Estimates from a network trained on simulations for possibly hypothetical materials (not first-principles results)

Compound	Symmetry	Theory	Predicted energy band gap [eV]
Ba7ZrAl2Re7Br7O33	P-1	ML-DFT-HSE06	2.96
V2S5	P321	ML-DFT-HSE06	1.16
KLiLa2O2Te2	P4/nmm	ML-DFT-HSE06	2.93
C2H6ClN3OS	P2_1/c	ML-DFT-HSE06	4.66